Estimates, from a fitted model

Columns: ML-estimated formation enthalpy [eV/atom]; ML-estimated Debye temperature [kelvin]; ML-estimated temperature of fusion [K]; ML-estimated bulk modulus [gigapascals]
S2Br3ClO2, -0.49, 129, 260, 7.7
Fe3Ge2, -0.13, 373, 1200, 135
Ta2CoPb, 0.01, 214, 1500, 163
Mo23Ni6 (#225), 0.02, 403, 2000, 270
Li4CuMo3O12, -2.07, 401, 1200, 62
GaClO, -1.89, 280, 1000, 31.6
H5B6P2Cl, -0.27, 346, 610, 17.0
Zn2CrI3Br4, -0.88, 134, 680, 14.9
Bi3Pd2, -0.29, 155, 860, 76
Cs4ZnCl6, -2.13, 141, 810, 13.6
GdHf, -0.10, 200, 1800, 59
SrPF7 (#2), -3.35, 318, 660, 41.8
LiBi3 (#204), -0.20, 114, 580, 38.6
GdAl6, -0.28, 404, 1400, 74
Tb3TmCo, -0.17, 169, 1100, 48.0
SnTeBr, -0.47, 137, 650, 19.1
Cl2HNa, -1.42, 244, 440, 15.1
Ti2MnC3, -0.69, 872, 2700, 246
ScIr3, -0.62, 324, 2300, 248
AgIF6, -1.38, 156, 410, 18.2
W4Ni, 0.05, 356, 2500, 320
neodymium dioxide, -3.24, 412, 2400, 156
K4AlPd2Br3Cl8, -1.59, 170, 660, 15.1
Mn8Te, -0.11, 348, 1500, 90
TlO2 (#122), -0.54, 252, 1100, 138
cesium pyrosulfate (#15), -1.91, 192, 720, 17.9
AlH2, 0.00, 441, 530, 22.4
H2Ni, 0.01, 589, 900, 144
AgHF2, -1.38, 167, 510, 34.9
Sc25FeO39, -3.84, 668, 2500, 185
Sb1.4P0.6O3, -1.80, 271, 860, 27.3
Bi2Au, -0.02, 140, 680, 72